Estimates, from a fitted model

Columns: ML-estimated formation enthalpy [eV/at.]; ML-estimated Debye temperature [kelvins]; ML-estimated volume per atom [Å^3]
F5NaZn2, -2.74 377 11.99
RbCeEuH2O2, -2.03 259 17.50
GaBTe3, -0.22 193 27.4
NbN0.2318Ni0.6953, -0.47 400 13.61
HfN2, -1.31 560 9.93
H2O2Sr, -2.01 337 11.96
AgAsS, -0.11 185 22.4
V12Zr, -0.04 352 14.57
CsGaH4, -0.25 161 19.42
Eu2GeHNO3, -2.15 327 14.18
Cu4Hf3, -0.15 287 15.95
I4_1/amd EuMoO4, -2.75 343 14.39
P63/mmc Ga5Fe2, -0.18 381 15.09
Ba2I7Rh, -1.32 116 39.0
Ag2Te2Tl, -0.16 115 27.3
ClPrS, -2.56 280 23.9
BCa2, -0.24 308 28.4
ClHHg3NdO3, -1.44 194 17.43
H4I3O2Te, -0.56 138 21.6
GaBrSe, -0.92 172 28.3
ZnCo2SiO5, -2.04 480 11.20
Ru3Sb, -0.01 309 15.10
I6InNbTe, -0.53 114 38.1
Pmmn AlCl0.85Br0.15O, -2.72 411 16.18